Estimates for ideal, clean interfaces

ML-predicted r2SCAN+rVV10 run on tetragonal TaTe4(100)/tetragonal Sr4As2O(001) junction (remark: this method failed a lab check: work of separation) finished: W_sep = 0.9 J m⁻²
ML-predicted r2SCAN+rVV10 run on tetragonal YSi2(001)/anti-ThCr2Si2-type Gd2BiO2(103) junction finished: W_sep = 1.2 J m⁻²
ML-predicted r2SCAN+rVV10 run on α-Pt2Si(100)/cubic BaO(100) junction (remark: this method failed a lab check: work of separation) finished: W_sep = 0.9 J m⁻²
ML-predicted r2SCAN+rVV10 run on cubic TaC(100)/rhombohedral NaErS2(10-14) junction (remark: this method failed a lab check: work of separation) finished: W_sep = 0.7 J m⁻²
ML-predicted r2SCAN+rVV10 run on rhombohedral RbTmO2(10-14)/orthorhombic GeSe(100) junction finished: W_sep = 0.6 J m⁻²
ML-predicted r2SCAN+rVV10 run on cubic ErSb(100)/trigonal SrMg2N2(0001) junction (remark: this method failed a lab check: work of separation) finished: W_sep = 0.9 J m⁻²
ML-predicted r2SCAN+rVV10 run on Pm-3m LaSn3(111) on P-421c Pd4Se(100) finished: W_sep = 3 J m⁻²
ML-predicted r2SCAN+rVV10 run on tetragonal TiAl3(001)/TiSi2(010) (Cmcm) junction finished: W_sep = 3.6 J m⁻²
ML-predicted r2SCAN+rVV10 run on R-3m PdCoO2(0001) on P-62m CaAgAs(0001) (remark: this method failed a lab check: work of separation) finished: W_sep = 2.7 J m⁻²
ML-predicted r2SCAN+rVV10 run on hexagonal WN(10-12)/rhombohedral NaInSe2(10-14) junction (remark: this method failed a lab check: work of separation) finished: W_sep = 2.2 J m⁻²
ML-predicted r2SCAN+rVV10 run on L12 ScRh3(111)/bcc Ta(111) junction finished: W_sep = 4.9 J m⁻²
ML-predicted r2SCAN+rVV10 run on bcc W(110)/hexagonal InGaO3(0001) junction (remark: this method failed a lab check: work of separation) finished: W_sep = 2.5 J m⁻²
ML-predicted r2SCAN+rVV10 run on cubic Ca(111)/hexagonal CaAgP(0001) junction (remark: this method failed a lab check: work of separation) finished: W_sep = 1 J m⁻²
ML-predicted r2SCAN+rVV10 run on hexagonal VP(10-10)/rhombohedral MoB2(10-14) junction finished: W_sep = 2.6 J m⁻²
ML-predicted r2SCAN+rVV10 run on Pt(111) on sinoite-type Si2N2O(110) (remark: this method failed its lab check) finished: W_sep = 1.9 J m⁻²
ML-predicted r2SCAN+rVV10 run on tetragonal Ta2B(101)/hexagonal NiAs(10-11) junction finished: W_sep = 4.2 J m⁻²
ML-predicted r2SCAN+rVV10 run on cubic YPd3(100)/B2 TiTc(100) junction finished: W_sep = 4.2 J m⁻²
ML-predicted r2SCAN+rVV10 run on Fm-3m HfN(100) on Cmcm YGe3(010) finished: W_sep = 2.6 J m⁻²
ML-predicted r2SCAN+rVV10 run on B2 TiTc(100)/trigonal Ti6O(10-10) junction finished: W_sep = 5.5 J m⁻²
ML-predicted r2SCAN+rVV10 run on Fm-3m LiI(100) on P-3m1 La2O2Se(0001) finished: W_sep = 0.5 J m⁻²
ML-predicted r2SCAN+rVV10 run on hexagonal SrPd5(10-10)/rock-salt LiF(100) junction (remark: this method failed a lab check: work of separation) finished: W_sep = 0.5 J m⁻²
ML-predicted r2SCAN+rVV10 run on I41/amd WB(001) on P6/mmm NdGa2(0001) finished: W_sep = 3.4 J m⁻²
ML-predicted r2SCAN+rVV10 run on rock-salt ErAs(100)/tetragonal Sn(110) junction finished: W_sep = 0.9 J m⁻²
ML-predicted r2SCAN+rVV10 run on rutile RuO2(100)/trigonal TiSe2(0001) junction finished: W_sep = 0.3 J m⁻²